Surrogate-model predictions

| Crystal | Functional | Remark | Work of separation [J/m²] |
|---|---|---|---|
| YAlO3(001) (orthorhombic perovskite structure)/Y(0001) interface | surrogate r2SCAN+rVV10 | this method failed a lab check: a work of adhesion's change between two substrates | 2.1 |
| film of Fe4N(110) [Pm-3m] on PtO2(100) [Pnnm] | surrogate r2SCAN+rVV10 | this method failed a lab check: work of separation | 4.1 |